| crystal | symmetry | method | formation enthalpy [eV per atom] |
|---|---|---|---|
| TiCoNiGa | I-4m2 | ML-r2SCAN | -0.5 |
| CsLi10NpIn2CuTe9 | Cmcm | ML-r2SCAN+rVV10 | -1.0 |
| Rb3TaI2F6 | C2/m, monoclinic | ML-r2SCAN | -2.9 |
| KSi3As3 | Pmn21, orthorhombic | ML-r2SCAN+rVV10 | -0.3 |